Neural-network predictions for real and hypothetical materials (not first-principles results)

With ML-r²SCAN+rVV10, we obtain for palladium(111) on top of Mg-terminated magnesium diboride (0001) (remark: this method failed a lab check) a work of separation of 4.11 J/m². With ML-r²SCAN+rVV10, we obtain for gold(111) on top of palladium silicide (10−11) (remark: this method failed a lab check) a work of separation of 2.29 J/m². Calculations on lanthanum(001) on top of niobium carbide (001) with ML-r²SCAN+rVV10 (remark: this method failed a lab check) yield a work of separation of 2.24 J/m². With ML-r²SCAN+rVV10, we obtain for tin(100) on top of Zr-terminated strontium zirconate (010) (remark: this method failed a lab check) a work of separation of 0.67 J/m². With ML-r²SCAN+rVV10, we obtain for nickel monoaluminide (110) on top of palladium silicide (10−11) (remark: this method failed a lab check) a work of separation of 2.71 J/m². Calculations on aluminum(001) on top of cuprous oxide (111) with ML-r²SCAN+rVV10 (remark: this method failed a lab check) yield a work of separation of 2.37 J/m². With ML-r²SCAN+rVV10, we obtain for CoAl(110) on Sn-ended SrSnO3(010) (orthorhombic perovskite structure) (remark: this method failed a lab check) a work of separation of 2.15 J/m². Calculations on bismuth(0001) on top of Sr-terminated strontium hafnate (010) with ML-r²SCAN+rVV10 (remark: this method failed a lab check) yield a work of separation of 0.36 J/m². Calculations on titanium nitride (001) on top of YLF(101) with ML-r²SCAN+rVV10 (remark: this method failed a lab check) yield a work of separation of 0.71 J/m². Calculations on beryllium(0001) on top of sodium tantalate (120) with ML-r²SCAN+rVV10 (remark: this method failed a lab check) yield a work of separation of 0.85 J/m². Calculations on cobalt aluminide (110) on top of α-cristobalite-type silica(101) with ML-r²SCAN+rVV10 (remark: this method failed a lab check) yield a work of separation of 0.22 J/m². With ML-r²SCAN+rVV10, we obtain for scandium(0001) on top of corundum-type alumina(11−20) (remark: this method failed a lab check) a work of separation of 2.51 J/m². Calculations on indium(101) on top of osmium dioxide (110) with ML-r²SCAN+rVV10 (remark: this method failed a lab check) yield a work of separation of 1.97 J/m². Calculations on zirconium(0001) on top of tantalum hemicarbide (0001) with ML-r²SCAN+rVV10 (remark: this method failed a lab check) yield a work of separation of 4.50 J/m². With ML-r²SCAN+rVV10, we obtain for cobalt(0001) on top of iridium oxide (100) (remark: this method failed a lab check) a work of separation of 3.29 J/m². Calculations on silver(111) on top of B-terminated rhenium diboride (0001) with ML-r²SCAN+rVV10 (remark: this method failed a lab check) yield a work of separation of 1.65 J/m².